## Ca₂ZrTiSi₂O₁₀ [P-1], aluminum atom occupying a titanium lattice site (Al(Ti)), growth conditions most conducive to defect formation
ML-r²SCAN with HSE06 band edges results
remark: further charges may be stable
formation energy for E_F in the middle of the band gap: 0.6 eV

## Zn3GaAlSe6 [R3], Mg on Al's site, in the growth that favours it most
ML-r²SCAN with HSE06 band edges results
remark: further charges may be stable
formation energy for E_F in the middle of the band gap: 0.2 eV

## BiVO4 [I41/amd], F on O's site, in the growth that favours it most
ML-r²SCAN with HSE06 band edges results
remark: further charges may be stable
formation energy for E_F in the middle of the band gap: 0.0 eV

## ordered Sc₀.₁₂₅Ga₀.₈₇₅N [Cm], palladium atom occupying a gallium lattice site (Pd(Ga)), growth conditions most conducive to defect formation
ML-r²SCAN with HSE06 band edges results
remark: further charges may be stable
formation energy for E_F in the middle of the band gap: 6.0 eV

## boron monoarsenide (BAs) [P6₃mc], boron antisite on the arsenic site (B(As)), growth conditions most conducive to defect formation
ML-r²SCAN with HSE06 band edges results
remark: further charges may be stable
formation energy for E_F in the middle of the band gap: 1.9 eV

## Sr2Ca6PN3F4 [P21/c], Ga on Ca's site, in the growth that favours it most
ML-r²SCAN with HSE06 band edges results
remark: further charges may be stable
formation energy for E_F in the middle of the band gap: 1.5 eV

## neodymium oxyselenide (Nd₂O₂Se) [P-3m1], oxygen antisite on the selenium site (O(Se)), growth conditions most conducive to defect formation
ML-r²SCAN with HSE06 band edges results
remark: further charges may be stable
formation energy for E_F in the middle of the band gap: 0.9 eV

## CuScOTe [P4/nmm], zirconium atom occupying a scandium lattice site (Zr(Sc)), growth conditions most conducive to defect formation
ML-r²SCAN with HSE06 band edges results
remark: further charges may be stable
formation energy for E_F in the middle of the band gap: 0.9 eV

## BaHfSeS₂ [P2₁2₁2₁], hafnium vacancy (V(Hf)), growth conditions most conducive to defect formation
ML-r²SCAN+rVV10 with HSE06 band edges results
remark: further charges may be stable
formation energy for E_F in the middle of the band gap: 2.0 eV

## SrIn₂Ge₂O₈ [P2₁/c], oxygen vacancy (V(O)), growth conditions most conducive to defect formation
ML-r²SCAN with HSE06 band edges results
remark: further charges may be stable
formation energy for E_F in the middle of the band gap: 0.3 eV

## Al₂BiSb [I-42d], tungsten atom occupying an antimony lattice site (W(Sb)), growth conditions most conducive to defect formation
ML-r²SCAN+rVV10 with HSE06 band edges results
remark: further charges may be stable
formation energy for E_F in the middle of the band gap: 2.7 eV

## CuGaTeS [Cc], fluorine at an interstitial site (Fᵢ), growth conditions most conducive to defect formation
ML-r²SCAN with HSE06 band edges results
remark: further charges may be stable
formation energy for E_F in the middle of the band gap: 1.0 eV

## MgAl₂Se₄ [R-3m], silver atom occupying a magnesium lattice site (Ag(Mg)), growth conditions most conducive to defect formation
ML-r²SCAN+rVV10 with HSE06 band edges results
remark: further charges may be stable
formation energy for E_F in the middle of the band gap: 0.6 eV

## Ba₂SiP₂ [P2₁/c], barium antisite on the phosphorus site (Ba(P)), growth conditions most conducive to defect formation
ML-r²SCAN+rVV10 with HSE06 band edges results
remark: further charges may be stable
formation energy for E_F in the middle of the band gap: 2.9 eV

## KNaMgO2 [C2/c], interstitial Na, in the growth that favours it most
ML-r²SCAN with HSE06 band edges results
remark: further charges may be stable
formation energy for E_F in the middle of the band gap: 0.6 eV

## BaMgCdBi₂ [P3m1], barium vacancy (V(Ba)), growth conditions most conducive to defect formation
ML-r²SCAN+rVV10 with HSE06 band edges results
remark: further charges may be stable
formation energy for E_F in the middle of the band gap: 0.9 eV

## cadmium silicon diarsenide (CdSiAs₂) [Pca2₁], hydrogen at an interstitial site (Hᵢ)
an ML model of the study of a defect (r²SCAN, against HSE06's band edges) results
remark: further charges may be stable
defect formation energy for a midgap Fermi level, minimized over the allowed atomic chemical potentials: 1.7 eV

## AgZn(SO4)2 [C2/m], interstitial Ag, in the growth that favours it most
ML-r²SCAN with HSE06 band edges results
remark: further charges may be stable
formation energy for E_F in the middle of the band gap: 0.8 eV

## ordered AgGa0.5Al0.5Te2 [I-4], Tm-on-Ag substitution, Δμ at the growth limit of lowest defect ΔHf
ML-r²SCAN+rVV10 with HSE06 band edges results
remark: further charges may be stable
formation energy for E_F in the middle of the band gap: 2.5 eV

## Ge₃TeS₂ [P3m1], tellurium antisite on the germanium site (Te(Ge)), growth conditions most conducive to defect formation
ML-r²SCAN+rVV10 with HSE06 band edges results
remark: further charges may be stable
formation energy for E_F in the middle of the band gap: 1.2 eV

## Cd₃Se₂S [Cc], selenium antisite on the cadmium site (Se(Cd)), growth conditions most conducive to defect formation
ML-r²SCAN with HSE06 band edges results
remark: further charges may be stable
formation energy for E_F in the middle of the band gap: 1.7 eV

## Cu2BeSiSe4 [I-42m], F on Se's site, in the growth that favours it most
ML-r²SCAN with HSE06 band edges results
remark: further charges may be stable
formation energy for E_F in the middle of the band gap: 2.2 eV

## silicon ditelluride (SiTe₂) [P2₁/c], hydrogen at an interstitial site (Hᵢ)
an ML model of the study of a defect (r²SCAN+rVV10, against HSE06's band edges) results
remark: further charges may be stable
defect formation energy for a midgap Fermi level, minimized over the allowed atomic chemical potentials: 1.5 eV

## Al2Si2O7 [P21/c], Al on O's site, in the growth that favours it most
ML-r²SCAN with HSE06 band edges results
remark: further charges may be stable
formation energy for E_F in the middle of the band gap: 4.7 eV